Learned estimates of DFT results (not calculations):

| Compound | Functional | Remark | E<sub>c</sub> − E<sub>F</sub> at the interface [eV] |
|---|---|---|---|
| TiCu<sub>2</sub>Al in contact with AlN(000-1) | ML-r2SCAN with HSE06 band edges | this method failed a lab check | 2.32 |
| VNi2Ga on Si(110) | ML-r2SCAN with HSE06 band edges | this method failed a lab check | 0.45 |
| Pd2Ga on AlGaN2(10-10) | ML-r2SCAN with HSE06 band edges | this method failed a lab check | 2.20 |
| TiZn<sub>3</sub> in contact with InGaAs<sub>2</sub>(001) | ML-r2SCAN with HSE06 band edges | this method failed a lab check | -0.15 |
| La<sub>3</sub>In in contact with O-terminated diamond(111) | ML-r2SCAN with HSE06 band edges | this method failed a lab check | 4.38 |
| V<sub>2</sub>C in contact with AlGaAs<sub>2</sub>(001) | ML-r2SCAN with HSE06 band edges | this method failed a lab check | 0.84 |
| Zr<sub>5</sub>Ge<sub>3</sub> in contact with InGaAs<sub>2</sub>(001) | ML-r2SCAN with HSE06 band edges | this method failed a lab check | -0.07 |
| YS in contact with β-Ga<sub>2</sub>O<sub>3</sub>(010) | ML-r2SCAN with HSE06 band edges | this method failed a lab check | 0.19 |